At the ML-HSE level, rhombohedral NaTbSe2(10-14) (R-3m, #166) (from the bulk band edges) (remark: 4f levels left out) shows an ionization potential of 5.50 eV.
At the ML model of a learned potential level, non-crystalline Si0.46La0.29Sc0.25O1.73 shows a density of 4.03 g cm⁻³.
At the ML-r²SCAN level, trigonal Cs2BiMoO4(PO4) (P321, #150) (remark: without LO-TO splitting) shows a highest Γ-point phonon frequency of 1092 cm-1.
According to an ML model of a dielectric-dependent hybrid with spin–orbit coupling, the junction between β-Ga2O3 and β-(AlxGa1−x)2O3 (x = 0.625) on a (−201) β-Al0.5In0.25Ga1.25O3 substrate (remark: this method failed a lab check) has a CBO (second layer relative to the first layer) of 1.01 eV.
At the ML-r2SCAN+rVV10 with HSE06 band edges level, CdBr2 (0001) [P63mc] [4H polytype]/SrBi2O4 (100) [C2/m] shows a VBO (film relative to the substrate) of -2.35 eV.
At the ML-r2SCAN+rVV10 with HSE06 band edges level, 1L-InSe/Rh (110) (remark: this method failed a lab check) shows a ΦBn of 0.70 eV.
At the ML-r²SCAN level, CaTa4Ni6B5 (P2/m) shows an electron-phonon resistivity at 300 K of 62 μΩ-cm.
At the ML-r²SCAN level, orthorhombic Be3ZnCrCo2Rh2 (Ibam, #72) shows a shear modulus of 93 GPa.
According to ML-r²SCAN, BeLu2GeO6 (P21/c) has a predicted energy gap of 5.29 eV.
At the ML-r2SCAN+rVV10 level, monoclinic Ba2Sr6Ir3PdW (P21/m, #11) shows a predicted energy gap of 0.00 eV.
At the ML-r²SCAN level, Cd on amorphous ZrO2 with 4.5 O/nm² between them (remark: a learned potential made the glass) shows an unrelaxed work of adhesion of 3.01 J m-2.
According to ML-r2SCAN+rVV10, R-3m Cs2O(0001) on I4/mcm TlInSe2(100) (remark: this method failed a lab check) has a separation work of 0.35 J m-2.
According to ML-r²SCAN, non-crystalline Al0.75La0.15Si0.1O1.55 (remark: a learned potential made the glass) has a dielectric constant κ (static) of 10.5.
At the ML-r²SCAN level, triclinic SrSn2Te2O3(0 1 0) (P1, #1) shows an ionization potential of 5.30 eV.
According to ML-r²SCAN, a dilute solid solution of zirconium in body-centered cubic Ta has a heat of solution ΔH_sol from the pure element of 0.67 eV.
According to ML-r²SCAN, monoclinic RbNdTe2O8 (C2/c, #15) (remark: without LO-TO splitting) has a highest Γ-point phonon frequency of 805 cm-1.